compound & space group & functional & lowest-energy plasmon [eV] \\
\hline
Au9Ga3Ge6MnPt3 & Pmm2, no. 25 & ML-r2SCAN meta-GGA & 14 \\